# Estimates from a network trained on simulations

[ML-r2SCAN+rVV10 with HSE06 band edges] rhombohedral Bi(01-12)/monoclinic ZnAs2(100) (remark: this method failed a lab check): electron barrier height = 0.60 eV
[ML-r²SCAN] Hf2Th2Ti2Se11(111) slab (Cccm): E_vac − EF = 4.63 eV
[ML-r²SCAN] LiTaWO6 (P-42_1m): clamped-ion dielectric permittivity ε(∞) = 4.88
[ML-r2SCAN with HSE06's shift] amorphous Zr17.6Ba14.5Hf6.1O61.8 (remark: a learned potential made the glass; this method failed a lab check): estimated Tauc gap = 5.24 eV
[ML-HSE06] silver tetrachlorogallate (AgGaCl4) (P-42c): estimated bandgap energy = 4.56 eV
[ML-r²SCAN] Ba3PbO4(0001) slab (R3m): surface energy σ = 0.35 J/m2
[ML-r²SCAN] ClRhGa2 (Cmcm), (001) surface: E_vac − EF = 4.94 eV
[ML-r2SCAN+rVV10] MAX-phase V2GaC(0001) grown on cubic InAs(111)A (remark: this method failed a lab check): W_sep = 3.11 J/m2
[ML-HSE06] elemental phosphorus (P) (P-1), C_P (remark: further charges may be stable): (0/-) level relative to the valence band maximum = 1.00 eV
[an ML model of the study of adsorption in HSE06+D4 (starting from r2SCAN's structures)] Zr3TaC4 (Cmmm), (010) surface: H adsorption energy (HSE06+D4) = -0.48 eV
[ML-HSE06] Rb3UF8 (I4/mmm), F_i (remark: further charges may be stable): (+/0) level relative to the valence band maximum = 0.58 eV
[ML-HSE06 + SOC] InP0.625As0.375/GaSb heterojunction, coherently strained to (001)-oriented GaAs (remark: this method failed a lab check): conduction band discontinuity ΔEc (positive if higher in GaSb) = 0.48 eV
[ML-r2SCAN with HSE06 band edges] WO3 (P-1), interstitial H, in the growth that favours it most (remark: further charges may be stable): defect formation energy E^f for a mid-gap Fermi level = -0.96 eV
[ML-r2SCAN+rVV10] Se11O (P2), temperature: 300: mean κ_lat at 300 K with no phonon–isotope scattering (r2SCAN phonon BTE) = 0.80 W/(m·K)
[ML-r2SCAN+rVV10 with HSE06 band edges] single-layer HfSe2/Ti(0001) interface (remark: this method failed a lab check): electron barrier height = 0.32 eV
[ML-r2SCAN+D3] amorphous GeSiSe (atomic ratio Ge:Si:Se = 31:9:60) (remark: a learned potential made the glass): energy of formation = -0.23 eV per atom
[ML-r2SCAN+rVV10] C12H8Tl4Te2(201) slab (P2_1/c): surface energy σ = 0.18 J/m2
[ML-HSE06 + SOC] Al0.5In0.5Sb/In0.375Al0.3125Ga0.3125Sb heterojunction, coherently strained to (110)-oriented In0.375Al0.625Sb (remark: this method failed a lab check): valence band discontinuity ΔEv (positive if higher in In0.5Al0.5Sb) = -0.07 eV
[ML-HSE06 + SOC] AlAs0.1875Sb0.8125/In0.6875Al0.3125As0.375Sb0.625 on InAs(001) (remark: this method failed a lab check): conduction band discontinuity ΔEc (positive if higher in In0.6875Al0.3125As0.375Sb0.625) = -0.55 eV
[ML-r²SCAN] CsAlH2 (Cmcm): hole effective mass mh* = 0.42 m₀
[ML-r2SCAN with HSE06 band edges] GeC (F-43m), C vacancy, in the growth that favours it most (remark: further charges may be stable): defect formation energy E^f for a mid-gap Fermi level = 2.95 eV
[ML-r²SCAN] Rb2NaAg3N6 (P2_1/c): CBM effective mass = 0.96 m₀
[ML-r²SCAN] Y4HfPd15 (P4/mmm): estimated bandgap energy = 0.00 eV
[ML-r2SCAN+rVV10] Ag2SnGeTe4 (C2), T = 300 K: lattice thermal conductivity without isotope scattering = 0.47 W/(m·K)